# Output of a DFT surrogate

With ML-DFT-r2SCAN, we obtain for BiPd2 (Cmcm) a crystallographic density Dx of 12.6 g cm⁻³.
Calculations on Al2GaCuRh2Ti3 (Amm2) with ML-DFT-r2SCAN yield a crystallographic density Dx of 6.73 g cm⁻³.
Calculations on CdCu2SiF4 (Aem2) with ML-DFT-HSE06 yield a crystallographic density Dx of 4.49 g cm⁻³.
Calculations on Hf2PoCl2 (P63/mmc) with ML-r2SCAN+D4 yield a crystallographic density Dx of 8.53 g cm⁻³.
Calculations on Pd2Te (Ama2) with ML-r2SCAN+rVV10 yield a crystallographic density Dx of 10.0 g cm⁻³.
Calculations on HgCu2AsTe3S (Cm) with ML-HSE06+D3 yield a crystallographic density Dx of 6.76 g cm⁻³.
Calculations on Hg2VNbO6F7 (R3m) with ML-r2SCAN+rVV10 yield a crystallographic density Dx of 5.00 g cm⁻³.
Calculations on Fe14AlTa4Sc6Mg (C222) with ML-DFT-r2SCAN yield a crystallographic density Dx of 7.97 g cm⁻³.
With ML-r2SCAN+rVV10, we obtain for Sn2Sc2SbTe5S (C2/m) a crystallographic density Dx of 5.76 g cm⁻³.
With ML-DFT-r2SCAN, we obtain for IrLaCN (P4/nmm) a crystallographic density Dx of 10.5 g cm⁻³.
Calculations on Cs3ScBr6 (P21/c) with ML-r2SCAN+rVV10 yield a crystallographic density Dx of 3.95 g cm⁻³.
With ML-DFT-r2SCAN, we obtain for V19Mo2Rh3 (I4/m) a crystallographic density Dx of 7.63 g cm⁻³.